{"compound": "crystalline Au3Ta deposited on zirconia, with 7 interfacial O atoms per nm²", "method": "ML-r²SCAN", "remark": "a learned potential made the glass", "work of separation W_sep without relaxation [J/m2]": 3.65}
{"compound": "crystalline Nb3Mo on amorphous HfO2 with 7 O/nm² between them", "method": "ML-r²SCAN", "remark": "a learned potential made the glass", "work of separation W_sep without relaxation [J/m2]": 3.01}
{"compound": "Zr3Fe on amorphous Al2O3", "method": "ML-r²SCAN", "remark": "a learned potential made the glass", "work of separation W_sep without relaxation [J/m2]": 3.37}
{"compound": "largely disordered CuHf deposited on zirconia", "method": "ML-r²SCAN", "remark": "a learned potential made the glass", "work of separation W_sep without relaxation [J/m2]": 4.25}
{"compound": "largely disordered Ba3Al deposited on hafnium silicate, with 7 interfacial O atoms per nm²", "method": "ML-r²SCAN", "remark": "a learned potential made the glass", "work of separation W_sep without relaxation [J/m2]": 2.48}
{"compound": "Fe3Cd deposited on hafnium oxide", "method": "ML-r²SCAN", "remark": "a learned potential made the glass", "work of separation W_sep without relaxation [J/m2]": 0.75}
{"compound": "Mg3La on amorphous SiO2", "method": "ML-r²SCAN", "remark": "a learned potential made the glass", "work of separation W_sep without relaxation [J/m2]": 1.71}
{"compound": "Pt3Si deposited on alumina, with 2 interfacial O atoms per nm²", "method": "ML-r²SCAN", "remark": "a learned potential made the glass", "work of separation W_sep without relaxation [J/m2]": 2.00}
{"compound": "Ir3Ti deposited on hafnium oxide, with 4.5 interfacial O atoms per nm²", "method": "ML-r²SCAN", "remark": "a learned potential made the glass", "work of separation W_sep without relaxation [J/m2]": 3.40}
{"compound": "RhPb deposited on alumina", "method": "ML-r²SCAN", "remark": "a learned potential made the glass", "work of separation W_sep without relaxation [J/m2]": 0.24}
{"compound": "HfNi on amorphous HfO2 with 4.5 O/nm² between them", "method": "ML-r²SCAN", "remark": "a learned potential made the glass", "work of separation W_sep without relaxation [J/m2]": 4.04}
{"compound": "platinum silicide deposited on alumina, with 4.5 interfacial O atoms per nm²", "method": "ML-r²SCAN", "remark": "a learned potential made the glass", "work of separation W_sep without relaxation [J/m2]": 2.80}
{"compound": "largely disordered AlCd deposited on alumina, with 2 interfacial O atoms per nm²", "method": "ML-r²SCAN", "remark": "a learned potential made the glass", "work of separation W_sep without relaxation [J/m2]": 2.23}
{"compound": "largely disordered PbTa on amorphous Al2O3 with 7 O/nm² between them", "method": "ML-r²SCAN", "remark": "a learned potential made the glass", "work of separation W_sep without relaxation [J/m2]": 1.84}
{"compound": "crystalline rhenium deposited on hafnium silicate", "method": "ML-r²SCAN", "remark": "a learned potential made the glass", "work of separation W_sep without relaxation [J/m2]": 1.24}
{"compound": "crystalline Ta3ZrC4 deposited on hafnium oxide", "method": "ML-r²SCAN", "remark": "a learned potential made the glass", "work of separation W_sep without relaxation [J/m2]": 1.91}
{"compound": "CoNi deposited on silica", "method": "ML-r²SCAN", "remark": "a learned potential made the glass", "work of separation W_sep without relaxation [J/m2]": 0.83}
{"compound": "AuCa deposited on zirconia", "method": "ML-r²SCAN", "remark": "a learned potential made the glass", "work of separation W_sep without relaxation [J/m2]": 2.45}
{"compound": "crystalline W3ZrC4 deposited on alumina", "method": "ML-r²SCAN", "remark": "a learned potential made the glass", "work of separation W_sep without relaxation [J/m2]": 1.31}
{"compound": "crystalline TaZrN2 deposited on alumina, with 7 interfacial O atoms per nm²", "method": "ML-r²SCAN", "remark": "a learned potential made the glass", "work of separation W_sep without relaxation [J/m2]": 4.07}
{"compound": "crystalline Nb3Zn deposited on hafnium silicate", "method": "ML-r²SCAN", "remark": "a learned potential made the glass", "work of separation W_sep without relaxation [J/m2]": 2.04}
{"compound": "PdTi deposited on alumina", "method": "ML-r²SCAN", "remark": "a learned potential made the glass", "work of separation W_sep without relaxation [J/m2]": 2.48}
{"compound": "HfW deposited on hafnium oxide", "method": "ML-r²SCAN", "remark": "a learned potential made the glass", "work of separation W_sep without relaxation [J/m2]": 3.71}
{"compound": "Ba3La deposited on hafnium oxide", "method": "ML-r²SCAN", "remark": "a learned potential made the glass", "work of separation W_sep without relaxation [J/m2]": 2.63}
{"compound": "crystalline WMo on amorphous HfSiO4", "method": "ML-r²SCAN", "remark": "a learned potential made the glass", "work of separation W_sep without relaxation [J/m2]": 1.67}
{"compound": "ScV deposited on zirconia", "method": "ML-r²SCAN", "remark": "a learned potential made the glass", "work of separation W_sep without relaxation [J/m2]": 4.58}
{"compound": "GaSi3 deposited on alumina", "method": "ML-r²SCAN", "remark": "a learned potential made the glass", "work of separation W_sep without relaxation [J/m2]": 1.52}
{"compound": "largely disordered La3Ru deposited on alumina", "method": "ML-r²SCAN", "remark": "a learned potential made the glass", "work of separation W_sep without relaxation [J/m2]": 3.56}
{"compound": "PtZr deposited on hafnium oxide", "method": "ML-r²SCAN", "remark": "a learned potential made the glass", "work of separation W_sep without relaxation [J/m2]": 3.24}
{"compound": "crystalline Hf3InN4 on amorphous ZrO2 with 4.5 O/nm² between them", "method": "ML-r²SCAN", "remark": "a learned potential made the glass", "work of separation W_sep without relaxation [J/m2]": 5.15}
{"compound": "Sr3Hf deposited on zirconia", "method": "ML-r²SCAN", "remark": "a learned potential made the glass", "work of separation W_sep without relaxation [J/m2]": 3.29}